Estimates, from a fitted model

# ML-estimated band gap [eV]; ML-estimated formation enthalpy [eV/atom]; ML-estimated total thermal conductivity [W m⁻¹ K⁻¹]; ML-estimated fusion temperature [K]; ML-estimated volume per atom [Å³]
KHgCl3, 3.8 -1.4 0.51 574 28.2
MnV4S11, 0.70 -0.9 3.29 1126 18.84
Ce4Sn3S12, 1.4 -1.6 0.88 1471 22.9
RuV3O9, 1.3 -2.1 3.44 1239 13.47
Rb4CdI6, 4.1 -1.5 0.435 756 44.6
Yb2Ti0.8Sn1.2O7, 3.5 -3.1 2.64 2188 12.01
Cr2B3Br5O5, 2.6 -1.8 4.14 956 17.79
NF5, 7.1 -0.68 1.50 108 13.42